Calculated results with some random noise added

At the approximate DFT-HSE06 level, interstitial H (H$_{\mathrm{i}}$) diffusion in cadmium telluride (CdTe) (charge state +1) shows an E$_{mig}$ for 3D diffusion of 0.46 eV.

According to approximate DFT-HSE06, the Li-C pair (Li$_{\mathrm{i}}$–C$_{\mathrm{O}}$) in α-quartz silicon dioxide in P3$_2$21 (remark: C_O–Li_i(+1) is lower with its parts further apart) has a binding energy of the complex (C$_{\mathrm{O}}^{0}$ + Li$_{\mathrm{i}}^{1+}$ → (C$_{\mathrm{O}}$–Li$_{\mathrm{i}}$)$^{1+}$, energy cost of separating the pair) of 0.14 eV.

According to approximate DFT-HSE06, the H-Sn pair (H$_{\mathrm{i}}$–Sn$_{\mathrm{Ga}}$) in gallium(III) arsenide (GaAs) has a transition level (2+/0) below E$_c$ of 0.97 eV.

At the approximate DFT-HSE06 level, Zn on Cu's site next to interstitial H in Cu2O in Pn-3m (remark: the host may rearrange around H_i(-1)) shows a binding energy of the complex (Zn$_{\mathrm{Cu}}^{0}$ + H$_{\mathrm{i}}^{1-}$ → (Zn$_{\mathrm{Cu}}$–H$_{\mathrm{i}}$)$^{1-}$, energy cost of separating the pair) of 0.7 eV.

According to approximate DFT-HSE06, the Sb-P pair (Sb$_{\mathrm{Si}}$–P$_{\mathrm{Si}}$) in silicon (Si) has a binding energy of the complex (P$_{\mathrm{Si}}^{1+}$ + Sb$_{\mathrm{Si}}^{1+}$ + e⁻ → (P$_{\mathrm{Si}}$–Sb$_{\mathrm{Si}}$)$^{1+}$, energy cost of separating the pair) of -0.13 eV.

At the approximate DFT-HSE06 level, Ge on Ga's site next to interstitial N in wurtzite GaN in P63mc shows a double donor level (2+/1+) above E$_v$ of 1.03 eV.

According to approximate DFT-HSE06, B on Ge's site next to Bi on Ge's site in diamond-cubic Ge in Fd-3m has a binding energy of the complex (B$_{\mathrm{Ge}}^{1-}$ + Bi$_{\mathrm{Ge}}^{1+}$ → (B$_{\mathrm{Ge}}$–Bi$_{\mathrm{Ge}}$)$^{0}$, energy cost of separating the pair) of 0.34 eV.

According to approximate DFT-HSE06, the H-C pair (H$_{\mathrm{i}}$–C$_{\mathrm{Si}}$) in beta-silicon carbide has a binding energy of the complex (neutral pair from neutral constituents, energy cost of separating the pair) of 2.05 eV.